AgAuPdZr (F-43m, No. 216) / ML-DFT-r2SCAN / rigidity modulus: 30.8 GPa
Zr$_2$Si/F-terminated diamond(001) contact / ML-r2SCAN with HSE06 band edges (remark: this method failed a lab check) / E$_c$ − E$_F$ at the interface: 0.44 eV
MgZr on amorphous Al2O3 / ML-DFT-r2SCAN (remark: a learned potential made the glass; this method failed a lab check) / effective work function of the metal on the dielectric: 3.43 eV
Al$_4$Ga$_4$O$_{11}$ (P1, No. 1) / ML-DFT-r2SCAN / ε$_∞$: 3.73
amorphous In$_{23.8}$Zn$_{13.4}$Ge$_{3.3}$Sn$_{1.3}$O$_{58.2}$ / ML-r2SCAN+rVV10 (remark: a learned potential made the glass) / Young's modulus: 103 GPa
GeMgTe$_2$ (I-42d, No. 122), Ge and Mg on each other's sites, charge: 0 / ML-DFT-r2SCAN / formation energy of a close antisite pair: 0.46 eV
SnSbTe2I (R-3m), (0001) surface / ML-DFT-r2SCAN / surface energy γ: 0.04 J m-2
LaNiInRuO6 (P-1) / ML-GW (G0W0@r2SCAN) / estimated band-gap energy: 1.05 eV
keutschite (AgCu₂AsS₄), tantalum incorporated on the arsenic sublattice, in the growth limit that most favours this defect / ML-r2SCAN with HSE06 band edges (remark: further charges may be stable) / defect formation enthalpy with the Fermi energy at midgap: 0.27 eV
C8H16Cu4I4O4 (P4/n) / ML-r2SCAN+rVV10 / average electron effective mass: 1.28 m₀
Sc2CuSb3Te3 (P-3m1) / ML-r2SCAN+rVV10 / rigidity modulus: 22.8 GPa
Bi$_2$F$_8$Sr (C2/m, No. 12), (100) face, from the bulk band edges / ML-DFT-r2SCAN / valence band maximum below the vacuum level: 7.55 eV
AcCrNiO$_6$ (P312, No. 149) / ML-DFT-HSE06 / estimated band-gap energy: 1.93 eV
amorphous SiO$_2$/HfO$_2$ with a mixed-oxide dipole layer (75% Rb, 25% Nb) / ML-DFT-r2SCAN (remark: a learned potential made the glass; this method failed a lab check; the HfO2 is largely crystalline) / shift in threshold voltage: -1.645 V
cubic SiGe(110)/orthorhombic LaRhO$_3$(100) interface / ML-r2SCAN+rVV10 with HSE06 band edges / band offset VBM(SiGe) − VBM(LaRhO$_3$): 1.32 eV
ZrO$_2$/Ir$_3$Be interface / ML-DFT-r2SCAN (remark: a learned potential made the glass; this method failed a lab check) / effective work function of the metal on the dielectric: 4.60 eV
Au$_4$Ba$_2$PdSi$_3$ (P-4m2, No. 115), neutral missing gold atom, Au-rich / ML-DFT-r2SCAN / energy of formation: 0.91 eV
orthorhombic Ba$_2$ZnAs$_2$(010)/cubic K$_2$Pt(110) interface / ML-r2SCAN+rVV10 with HSE06 band edges / band offset VBM(Ba$_2$ZnAs$_2$) − VBM(K$_2$Pt): 0.88 eV
CoGe (P2$_1$3, No. 198), (201) face / ML-DFT-r2SCAN / work function φ: 4.69 eV
amorphous Si$_{22}$Sr$_{15.1}$Y$_{1.5}$O$_{61.4}$ / ML-DFT-HSE06 (remark: a learned potential made the glass) / estimated band gap including tail states: 5.41 eV
C10H8 (P21/c), (210) surface, from the bulk band edges / ML-DFT-r2SCAN / valence band maximum below the vacuum level: 5.63 eV
tetragonal LaOBr(001)/cubic FeSi(100) interface / ML-r2SCAN+rVV10 with HSE06 band edges / band offset VBM(LaOBr) − VBM(FeSi): -2.99 eV
film of Al$_{0.9}$La$_{0.1}$O$_{1.5}$ on ML WS$_2$ / ML-r2SCAN with hybrid band edges (remark: a learned potential made the glass; this method failed a lab check) / conduction band offset (CBO, Al$_{0.9}$La$_{0.1}$O$_{1.5}$ relative to WS$_2$): 2.18 eV
ZrInGaHgTe4Se4 (P212121), S on Te's site, in the growth that favours it most / ML-r2SCAN+rVV10 with HSE06 band edges (remark: further charges may be stable) / defect formation enthalpy with the Fermi energy at midgap: 0.21 eV
amorphous Si$_{17.1}$Sr$_{15.5}$La$_{7.1}$O$_{60.3}$ / ML-DFT-r2SCAN (remark: a learned potential made the glass) / energy of formation: -3.26 eV atom⁻¹
In0.6875Ga0.3125As0.5625P0.4375/In0.6875Ga0.3125As0.5P0.5 on Si0.625Ge0.375(001) / ML-HSE06 + spin-orbit coupling (remark: this method failed a lab check) / band offset VBM(In$_{0.6875}$Ga$_{0.3125}$As$_{0.5625}$P$_{0.4375}$) − VBM(In$_{0.6875}$Ga$_{0.3125}$As$_{0.5}$P$_{0.5}$): 0.05 eV
amorphous Ca80Ni20 oxide / ML-r2SCAN+rVV10 (remark: a learned potential made the glass) / mass per unit volume: 3.35 g/cm³
CuMoO$_4$ (C2/c, No. 15) / ML-DFT-r2SCAN / hole effective mass m$_h$*: 5.3 m₀
CsP$_7$ (Pbcm, No. 57), (100) face, from the bulk band edges / ML-r2SCAN+rVV10 / valence band maximum below the vacuum level: 4.47 eV
CoF$_{14}$Mo$_2$Zn$_2$ (P6$_3$/mmc, No. 194), (10-12) face / ML-r2SCAN+U / valence band maximum below the vacuum level: 6.84 eV
In$_4$Mg$_3$Mn$_5$O$_{16}$ (P1, No. 1) / ML-r2SCAN+U / average electron effective mass: 2.9 m₀
Cl$_{23}$Cs$_3$Fr$_3$HgMn$_6$Ru$_3$ (P-1, No. 2) / ML-DFT-HSE06 / estimated band-gap energy: 1.94 eV